{"compound": "SrCaSi", "space_group": "No. 62", "system": "Pr-for-Ca substitution, under the most favorable growth conditions for the defect", "method": "ML-r²SCAN with HSE06 band edges", "remark": "further charges may be stable", "formation energy with Fermi level in mid gap [eV]": -0.05}
{"compound": "MgCdTi2P4", "space_group": "I-4", "system": "Co on Mg's site, in the growth that favours it most", "method": "ML-r²SCAN with HSE06 band edges", "remark": "further charges may be stable", "formation energy with Fermi level in mid gap [eV]": 1.37}